Surrogate-model predictions

With ML-estimated HSE06, we obtain for interstitial K next to interstitial Na in monoclinic HfO2 a neutral complex dissociation energy of 0.66 eV.